ML-DFT-HSE06 predicts that Br on S's site in CaY2S4 in Pnma (remark: further charges may be stable) has an E(+/0) - E$_{VBM}$ of 2.52 eV.
ML-DFT-HSE06 predicts that a Se substitutional on N (Se$_{N}$) in C4 N5 Rb1 in P2$_1$/c, no. 14 (remark: further charges may be stable) has an E(+/0) - E$_{VBM}$ of 2.79 eV.
ML-r2SCAN with HSE06 band edges gives an O self-interstitial (O$_{i}$) in Ge1 O13 Ra6 Rb6 Ti1 in F$\bar{4}$3m, no. 216 (remark: further charges may be stable) an E(+/0) - E$_{VBM}$ of 0.35 eV.
ML-r2SCAN with HSE06 band edges predicts that a Sb substitutional on O (Sb$_{O}$) in Al1 O3 Si1 in P$\bar{3}$1m, no. 162 (remark: further charges may be stable) has an E(+/0) - E$_{VBM}$ of 2.81 eV.
ML-DFT-HSE06 predicts that La on Na's site in Na2PtH6 in Fm-3m (remark: further charges may be stable) has an E(+/0) - E$_{VBM}$ of 4.29 eV.
ML-DFT-HSE06 gives a C substitutional on O (C$_{O}$) in Ca1 O2 in C2/c, no. 15 (remark: further charges may be stable) an E(+/0) - E$_{VBM}$ of 1.77 eV.
ML-r2SCAN with HSE06 band edges gives N on O's site in K6Ti2O7 in P21/c (remark: further charges may be stable) an E(+/0) - E$_{VBM}$ of 1.14 eV.
ML-r2SCAN with HSE06 band edges predicts that O on the Br site (O$_{Br}$) in apatite-type Sr$_5$V$_3$O$_{12}$Br (remark: further charges may be stable) has an E(+/0) - E$_{VBM}$ of 0.78 eV.
ML-DFT-HSE06 predicts that a Si substitutional on Ga (Si$_{Ga}$) in Ga2 P4 Sr3 in C2/c, no. 15 (remark: further charges may be stable) has an E(+/0) - E$_{VBM}$ of 1.66 eV.
ML-r2SCAN+rVV10 with HSE06 band edges gives a S substitutional on Br (S$_{Br}$) in Br3 Rb1 Zn1 in Pnma, no. 62 (remark: further charges may be stable) an E(+/0) - E$_{VBM}$ of 1.25 eV.
ML-r2SCAN with HSE06 band edges gives Al on Mg's site in MgF2 in Pbcn (remark: further charges may be stable) an E(+/0) - E$_{VBM}$ of 8.34 eV.
ML-DFT-HSE06 predicts that a F substitutional on O (F$_{O}$) in O9 Sr4 Ta2 in P6$_3$/m, no. 176 (remark: further charges may be stable) has an E(+/0) - E$_{VBM}$ of 4.80 eV.
ML-r2SCAN+rVV10 with HSE06 band edges gives a Sr self-interstitial (Sr$_{i}$) in Hg1 Sr3 Te4 in P$\bar{4}$3m, no. 215 (remark: further charges may be stable) an E(+/0) - E$_{VBM}$ of 1.65 eV.
ML-DFT-HSE06 predicts that a N self-interstitial (N$_{i}$) in N2 O3 Zr3 in Cm, no. 8 (remark: further charges may be stable) has an E(+/0) - E$_{VBM}$ of 1.44 eV.
ML-DFT-HSE06 gives a Bi substitutional on O (Bi$_{O}$) in Ga3 N3 O1 Zn1 in P1, no. 1 (remark: further charges may be stable) an E(+/0) - E$_{VBM}$ of 1.03 eV.
ML-DFT-HSE06 gives a Si substitutional on O (Si$_{O}$) in Ag1 Ga1 O2 in R$\bar{3}$m, no. 166 (remark: further charges may be stable) an E(+/0) - E$_{VBM}$ of 1.19 eV.
ML-r2SCAN with HSE06 band edges gives an As self-interstitial (As$_{i}$) in Al1 As3 Ga2 in Imm2, no. 44 (remark: further charges may be stable) an E(+/0) - E$_{VBM}$ of 0.71 eV.
ML-DFT-HSE06 gives In on Tl's site in TlBSe2 in Pna21 (remark: further charges may be stable) an E(+/0) - E$_{VBM}$ of 0.63 eV.
ML-r2SCAN with HSE06 band edges gives an Al substitutional on Sn (Al$_{Sn}$) in Ba5 O9 Sn1 Ti1 in R3, no. 146 (remark: further charges may be stable) an E(+/0) - E$_{VBM}$ of 1.04 eV.
ML-r2SCAN with HSE06 band edges predicts that a Ti substitutional on Al (Ti$_{Al}$) in Al1 In3 O6 in R$\bar{3}$, no. 148 (remark: further charges may be stable) has an E(+/0) - E$_{VBM}$ of 3.25 eV.
ML-r2SCAN with HSE06 band edges predicts that a S substitutional on N (S$_{N}$) in cubic InN (remark: further charges may be stable) has an E(+/0) - E$_{VBM}$ of 0.51 eV.
ML-DFT-HSE06 predicts that interstitial Sc in Sc2Si2O7 in Fd-3m (remark: further charges may be stable) has an E(+/0) - E$_{VBM}$ of 5.26 eV.
ML-r2SCAN with HSE06 band edges gives a Zr substitutional on Ac (Zr$_{Ac}$) in Ac1 O4 V1 in P2$_1$/c, no. 14 (remark: further charges may be stable) an E(+/0) - E$_{VBM}$ of 3.89 eV.
ML-DFT-HSE06 gives an Al substitutional on Mg (Al$_{Mg}$) in Ge1 Mg1 N2 in Pna2$_1$, no. 33 (remark: further charges may be stable) an E(+/0) - E$_{VBM}$ of 4.09 eV.
ML-r2SCAN with HSE06 band edges gives a vacancy on the Ca sublattice (V$_{Ca}$) in As2 Ca8 Rb2 Si3 in R$\bar{3}$m, no. 166 (remark: further charges may be stable) an E(+/0) - E$_{VBM}$ of 0.28 eV.
ML-r2SCAN+rVV10 with HSE06 band edges gives an O substitutional on N (O$_{N}$) in C$_8$H$_8$Cu$_2$N$_8$ in P2$_1$/c, no. 14 (remark: further charges may be stable) an E(+/0) - E$_{VBM}$ of 2.44 eV.
ML-DFT-HSE06 predicts that a vacancy on the O sublattice (V$_{O}$) in La1 O3 Y1 in Pnma, no. 62 (remark: further charges may be stable) has an E(+/0) - E$_{VBM}$ of 4.29 eV.
ML-r2SCAN with HSE06 band edges gives Ca on the Be site (Ca$_{Be}$) in Be12 C3 Ca7 Cr1 N10 in P$\bar{1}$, no. 2 (remark: further charges may be stable) an E(+/0) - E$_{VBM}$ of 0.42 eV.
ML-DFT-HSE06 gives a Cl substitutional on O (Cl$_{O}$) in Nb2 O4 Sr1 in Pbcm, no. 57 (remark: further charges may be stable) an E(+/0) - E$_{VBM}$ of 0.73 eV.
ML-r2SCAN with HSE06 band edges predicts that a N substitutional on O (N$_{O}$) in Mo15 O48 Ti1 Y16 in P$\bar{1}$, no. 2 (remark: further charges may be stable) has an E(+/0) - E$_{VBM}$ of 0.45 eV.
ML-DFT-HSE06 predicts that a vacancy on the P sublattice (V$_{P}$) in Ba5 O2 P2 in Ima2, no. 46 (remark: further charges may be stable) has an E(+/0) - E$_{VBM}$ of 1.65 eV.
ML-DD-RSH-CAM gives a vacancy on the O sublattice (V$_{O}$) in Na14 O14 Pb3 Rb2 in Immm, no. 71 (remark: further charges may be stable) an E(+/0) - E$_{VBM}$ of 3.00 eV.